Neural-network predictions for possibly hypothetical materials:

Calculations on Ta4GeB in P4/mcc with ML-r²SCAN yield an unscreened plasma frequency of 3.78 eV.

Calculations on monoclinic barium nickel lead fluoride BaNi16Pb7F48 in No. 4 with ML-r2SCAN+U and HSE06 yield an electronic dielectric constant of 2.64.